Estimates, from a fitted model

# ML-estimated band gap [electron volts]; ML-estimated static relative permittivity; ML-estimated shear modulus [GPa]; ML-estimated Knoop hardness [HV]; ML-estimated formation enthalpy [eV atom⁻¹]
In₀.₈₆Ga₀.₁₄N: 1.2 12.4 63 866 -0.16
cobalt(III) bromide: 1.8 5.8 8.9 130 -0.59
Na₄SiTe₄: 2.2 9.3 7.9 112 -0.8
AlBa₂O₆Sb: 3.8 15.2 99 1233 -2.9
Tl2Sn2Te5: 0.48 44.9 11.8 69 -0.27
CdCu₂Se₂: 1.2 16.4 21.2 121 -0.39
Na2GeZnS4: 3.2 9.7 15.0 209 -1.0
K₂.₉₅O₄PRb₀.₀₅: 6.1 6.9 16.8 174 -2.5
Cs₂O₆TeZr: 3.8 14.9 71 728 -2.3
Mn₂Sb₂Y: 0.43 17.3 28.5 293 -0.57
CsCuGeS₃: 2.2 8.2 14.0 207 -0.8
GdNiSb: 0.24 20.9 52 496 -1.0
Ag₂Ga₂S₆Si: 3.1 9.1 21.4 343 -0.72
CuAl₀.₁₁Ga₀.₈₉Te₂: 1.4 11.7 25.3 273 -0.37
H₄HfO₉V₂: 3.1 9.9 25.5 400 -2.1
InLiSSe: 3.1 8.2 16.0 179 -1.0
Ga₀.₈Al₀.₂AsSe₄ [P4̄2c]: 1.8 10.3 12.0 176 -0.37
EuGeRb₂Se₅: 1.5 10.0 11.0 168 -1.2
Mg₂Se₂Yb: 1.1 13.2 30.6 287 -1.5
Al₀.₂₉Ga₀.₇₁N: 4.0 9.5 119 1660 -1.0
Rb₂V₂.₉₅As₀.₀₅P₄O₂₁: 2.1 8.8 26.7 528 -2.4
AgBi₀.₆La₀.₄PbSe₃: 0.62 64 20.9 99 -0.62
O₁₃Pb₄Tm₆: 3.1 27.3 44.5 540 -2.9
Na₀.₈K₀.₂Sb: 0.78 16.2 9.3 117 -0.36
MgCr₁.₇₅Ga₀.₂₅S₄: 1.8 9.7 34.1 439 -1.1
Nd₀.₉₇Eu₀.₀₃Y₃S₆: 2.3 17.5 34.3 338 -2.4
KS₂Ti: 1.1 13.4 33.4 297 -1.6
BaY0.95La0.05CuTe3: 1.4 14.8 20.4 188 -1.4
Sn₀.₇₅Si₀.₂₅: 0.42 18.4 27.7 337 0.02
CuFe₀.₉₅Mn₀.₀₅O₂: 1.3 16.1 46.2 536 -1.3
Si₀.₀₅Ti₀.₉₅O₂: 3.3 52 82 851 -3.3
Lu0.14Ho0.86VO4: 3.7 11.0 54 712 -3.2